A fitted model's guesses for possibly hypothetical materials.

a-SiO2/(Ac,Pb)Ox/a-HfO2 (Ac:Pb = 75:25 in the interlayer) by ML-r2SCAN (remark: a learned potential made the glass; this method failed a lab check; the HfO2 is largely crystalline) -> change in threshold voltage -0.758 V